Predictions of a model fitted to DFT for possibly hypothetical materials (not first-principles results)

Q: What does ML-DFT-HSE06 give for orthorhombic Ca2Ga4C5O18 [P212121]?
A: The predicted band-gap energy is 6.2 eV.

Task: estimate the ML-DFT-r2SCAN result for Ti0.54Hf0.26La0.2O1.9 glass (remark: a learned potential made the glass).
Answer: static dielectric constant 25

Task: estimate the ML-DFT-r2SCAN result for Cu4SiP10 [R3m] (at 300 K).
Answer: isotopically pure κph 2.6 W/m·K

Q: What does ML-r2SCAN+rVV10 give for amorphous Ge71Ti18Si11 oxide (remark: a learned potential made the glass)?
A: The material density is 3.4 g/cm3.

Q: What does ML-DFT-HSE06 give for As6Sb21Se73 glass (remark: a learned potential made the glass)?
A: The predicted electronic band gap ignoring tail states is 1.5 eV.

Q: What does ML-r2SCAN+U give for hexagonal BaNb2Cd3Cu2O12 [P6322]?
A: The predicted band-gap energy is 1.0 eV.

Task: estimate the ML-DFT-r2SCAN result for tetragonal PdZnIn [I4/mmm].
Answer: elastic shear modulus 32 GPa

Task: estimate the ML-DFT-r2SCAN result for neutral V_Cr in cubic Cr3Pt [Pm-3n] (at the Cr-rich extreme).
Answer: energy of formation 1.6 eV

Task: estimate the ML-DD-r2SCANH with spin-orbit coupling result for rhombohedral CsScSeS [R3m].
Answer: predicted band-gap energy 2.6 eV

Task: estimate the ML-r2SCAN+rVV10 result for the orthorhombic K4VP2S9(010) surface [Pna21].
Answer: γ_surf 0.3 J m⁻²

Q: What does ML-DFT-r2SCAN give for tetragonal Si28Fe4C31 [P-421m]?
A: The heat of formation is -0.2 eV/atom.

Task: estimate the ML-r2SCAN+rVV10 result for amorphous B37H28C27N8 at 2.484 g/cm³ (remark: a learned potential made the glass).
Answer: Young's modulus E 354 GPa

Task: estimate the ML-DFT-r2SCAN result for Hf in the Ti matrix (T = 500 K).
Answer: grain-boundary segregation free energy ΔG_seg -0.1 eV

Task: estimate the ML-r2SCAN with HSE06 band edges result for the NbB/ZnSe(110) interface (remark: this method failed a lab check).
Answer: Schottky barrier Φn 0.8 eV

Q: What does ML-DFT-r2SCAN give for orthorhombic AsPd3Se [Pmmn]?
A: The bulk modulus K is 109 GPa.

Q: What does ML-r2SCAN+rVV10 give for Hf0.49Zr0.26Y0.17Si0.08O1.915 glass (remark: a learned potential made the glass)?
A: The material density is 7.2 g/cm3.

Q: What does ML-DFT-r2SCAN give for the monoclinic Al6CON4(230) surface [P21]?
A: The VBM depth below vacuum is 5.0 eV.

Q: What does ML-DFT-r2SCAN give for Li2SrPbV2O8 [Pc]?
A: The bulk modulus K is 60 GPa.

Task: estimate the ML-DFT-r2SCAN result for In in dilute solid solution in hexagonal Ru [P63/mmc].
Answer: enthalpy of solution from the pure element 1.2 eV

Task: estimate the ML-r2SCAN+rVV10 with HSE06 band edges result for Cmc21 Cs2Se3(110) on Pnma LaYO3(110).
Answer: VBO (Cs2Se3 − LaYO3) 1.3 eV

Task: estimate the ML-r2SCAN and r2SCAN+rVV10 result for LiAg15Al16Se8S24 [P1].
Answer: static k value 8

Task: estimate the ML-r2SCAN with HSE06 band edges result for the HfGe/Cd2SeTe(001) interface (remark: this method failed a lab check).
Answer: Schottky barrier Φn 0.0 eV

Q: What does ML-r2SCAN+U on a learned potential's paths give for Ba vacancy diffusion in orthorhombic Ba(VO)2(MnO4)2 [Fdd2] (ion charge: 2, path: the easiest)?
A: The barrier height for migration is 2.9 eV.

Q: What does ML-r2SCAN+rVV10 give for a CoSi2(111) contact to monolayer phosphorene?
A: The unrelaxed W_sep is 1.3 J m⁻².